Q: What does ML-r²SCAN give for Ba2MgPt4Sn3 (space group P-4m2)?
A: The shear modulus is 18.3 GPa.

Q: What does ML-r²SCAN give for Ba2LaZr5NiO9 (space group P1)?
A: The shear modulus is 73 GPa.

Q: What does ML-r²SCAN give for Cu4Cl (space group R-3m)?
A: The shear modulus is 19.8 GPa.

Task: estimate the ML-r²SCAN result for Ca2AgIn6 (space group P-3m1).
Answer: shear modulus 13.4 GPa

Q: What does ML-r²SCAN give for SiAs2Se5 (space group P21/c)?
A: The shear modulus is 6.3 GPa.

Q: What does ML-r²SCAN give for Y5Zr2Ti3Ge5N5 (space group Fm-3m)?
A: The shear modulus is 79 GPa.

Q: What does ML-r²SCAN give for YTaRhIrSb2 (space group I212121)?
A: The shear modulus is 68 GPa.

Q: What does ML-r²SCAN give for HfMn9Nb10Zn2W2 (space group P21)?
A: The shear modulus is 85 GPa.